Properties predicted by machine learning

[ML-r²SCAN+rVV10] Sr₄RaCl₁₀ (No. 166): me* = 0.52 m₀
[ML-r²SCAN] V₂Ca₂SrO₈ (No. 148): me* = 5.6 m₀
[ML-r²SCAN+rVV10] Sc21Al2FeO36 (P21): me* = 37 m₀
[ML-r²SCAN] CsAs2F11 (P21/c): me* = 1.06 m₀